S₀.₄₄Ge₀.₂₁Sb₀.₁₈Te₀.₁₇ glass; ML-r²SCAN with HSE06's shift (remark: a learned potential made the glass; this method failed a lab check); estimated Eg (Tauc): 1.3 eV
Te₀.₈₇S₀.₁₃ glass; ML-r²SCAN with HSE06's shift (remark: a learned potential made the glass; this method failed a lab check); estimated Eg (Tauc): 0.5 eV
In₀.₈₁Hf₀.₁₉O₁.₅₉ glass; ML-r²SCAN with HSE06's shift (remark: a learned potential made the glass; this method failed a lab check); estimated Eg (Tauc): 2.6 eV
Te₀.₆Se₀.₂₇Ga₀.₁₃ glass; ML-r²SCAN with HSE06's shift (remark: a learned potential made the glass; this method failed a lab check); estimated Eg (Tauc): 0.7 eV